crystal  space group  case  functional  remark  result
cubic Mn  No. 217  dilute Ti impurity  ML-r2SCAN meta-GGA  -  solution energy E_sol (elemental solute reference) -0.53 eV
Ag3TaS4  P-43m  N on S's site  ML-HSE06 hybrid DFT  further charges may be stable  (+1/0) defect level above the top of the valence band 0.10 eV
Er/AlGaN₂ (101̄0) contact  -  -  ML-r2SCAN meta-GGA  -  γ_int -2.57 J m⁻²
rhombohedral CaZnOSe  No. 160  -  ML-r2SCAN meta-GGA  -  high-frequency dielectric constant ε∞ 4.82
non-crystalline 72.4SiO₂–14.9La₂O₃–12.6MgO (mol%)  -  -  an ML model of a learned potential  -  specific mass 3.52 g cm⁻³
CoIn2 on ZnO(000-1)  -  -  ML-r2SCAN meta-GGA  -  γ_int 0.70 J m⁻²
tetragonal InSbS₄  No. 82  In-site Mg, optimal growth conditions for forming the defect  ML-r2SCAN+rVV10 with HSE06 band edges  further charges may be stable  formation energy (EF = Eg/2) 0.69 eV
orthorhombic Ba₂In₂O₅  No. 46  O-site Cl  ML-HSE06 hybrid DFT  further charges may be stable  (+1/0) defect level above the top of the valence band 2.14 eV
orthorhombic Zr₂CuGe₄(019) slab  No. 38  -  ML-r2SCAN meta-GGA  -  vacuum work function 4.33 eV
orthorhombic FeB  No. 63  B/Fe site exchange, charge: 0  ML-r2SCAN meta-GGA  -  formation energy of a pair of neighbouring anti-site defects 4.71 eV
non-crystalline Zn₃₇Ga₁₉Se₄₄  -  -  ML-r2SCAN+rVV10  a learned potential made the glass  formation energy per atom (E_form) -0.59 eV/atom
InGaP (In fraction 0.5625)/Si₀.₄₆₈₇₅Ge₀.₄₀₆₂₅Sn₀.₁₂₅ interface on InP(001)  -  -  ML-HSE06 + SOC  this method failed a lab check  VBO (In₀.₅₆₂₅Ga₀.₄₃₇₅P relative to Si₀.₄₆₈₇₅Ge₀.₄₀₆₂₅Sn₀.₁₂₅) -0.63 eV
Cu (110)/single-layer PdSe₂ junction  -  -  ML-r2SCAN+rVV10 with HSE06 band edges  this method failed a lab check  electron barrier height 0.87 eV
cubic Fr₃Cs₄RbSi₄Br₂₄(211) slab  No. 216  -  ML-r2SCAN+rVV10  -  surface energy per unit area 0.18 J m⁻²
tetragonal Sc₂OS₂(001) slab  No. 129  -  ML-r2SCAN+D4  -  E_vac − E_VBM 6.18 eV
Ba₀.₅Pb₀.₅Hf₀.₅Ti₀.₅O₃/BaHf₀.₅Sn₀.₅O₃ interface on SrTiO₃(001)  -  -  an ML model of a dielectric-dependent hybrid + SOC  this method failed a lab check  CBO (BaHf₀.₅Sn₀.₅O₃ relative to Ba₀.₅Pb₀.₅Hf₀.₅Ti₀.₅O₃) 2.27 eV
YSn3 on Ge(110)  -  -  ML-r2SCAN with HSE06 band edges  this method failed a lab check  electron barrier height 0.57 eV
Tb6HgSe4  C2/m  -  ML-r2SCAN+rVV10  -  modulus of elasticity in shear 38.9 GPa
hexagonal In₂Cu₆BPN₂(112̄2) slab  No. 187  -  ML-r2SCAN meta-GGA  -  surface energy per unit area 0.74 J m⁻²
triclinic S₉H₆O₇Sr  No. 2  -  ML-r2SCAN+rVV10  -  hole effective mass 7.9 m_e
monoclinic Zn₅Mo₄O₁₂(401) slab  No. 12  -  ML-r2SCAN meta-GGA  -  surface energy per unit area 1.26 J m⁻²
tetragonal Sc₅SbTe₄  No. 87  -  ML-r2SCAN meta-GGA  -  ωp 4.29 eV
Zn2Hg5Cd5O10(OH)2I2  P21/m  -  ML-HSE06+D3  -  formation energy -0.86 eV/atom
Ir (100)/single-layer WS₂ junction  -  -  ML-r2SCAN+rVV10 with HSE06 band edges  this method failed a lab check  electron barrier height 0.94 eV